Surrogate-model predictions.

[ML-hybrid DFT (HSE06)] Ba2O3 (Iba2): optical reflectivity at photon energies below E_g = 0.088
[ML-hybrid DFT (HSE06)] SrSc2O4 (Fd-3m): optical reflectivity at photon energies below E_g = 0.095
[ML-r²SCAN+U and HSE06] VAl2BeO6 (P21/c): optical reflectivity at photon energies below E_g = 0.111
[ML-r²SCAN and r²SCAN+rVV10] C2H3LiN8O2 (P-1): optical reflectivity at photon energies below E_g = 0.0666
[ML-hybrid DFT (HSE06)] La6Co2SiIr2O20 (P21/c): optical reflectivity at photon energies below E_g = 0.172
[ML-hybrid DFT (HSE06)] Zr3Te9Se9N8O3 (P1): optical reflectivity at photon energies below E_g = 0.249
[ML-r²SCAN+U and HSE06] Sr3Sc3CoNiBiO12 (P2/c): optical reflectivity at photon energies below E_g = 0.133
[ML-hybrid DFT (HSE06)] Hf2PbGa2O8 (R-3m): optical reflectivity at photon energies below E_g = 0.120
[ML-hybrid DFT (HSE06)] RuK2N2O4F6 (P-1): optical reflectivity at photon energies below E_g = 0.0423
[ML-DFT (r2SCAN)] La6Ti4Ge2O21 (P1): optical reflectivity at photon energies below E_g = 0.139
[ML-hybrid DFT (HSE06)] FeMnLu2O6 (P21/c): optical reflectivity at photon energies below E_g = 0.147
[ML-hybrid DFT (HSE06)] BaMgFe(PO4)2 (P-1): optical reflectivity at photon energies below E_g = 0.0653
[ML-DFT (r2SCAN)] AlBiTeO6 (P-31c): optical reflectivity at photon energies below E_g = 0.125
[ML-r²SCAN and r²SCAN+rVV10] Ba6SbP3 (R3): optical reflectivity at photon energies below E_g = 0.204
[ML-hybrid DFT (HSE06)] TlAg3Se3 (C2/c): optical reflectivity at photon energies below E_g = 0.289
[ML-r²SCAN and r²SCAN+rVV10] Hg2Ca3Ge2Se8 (C2/c): optical reflectivity at photon energies below E_g = 0.198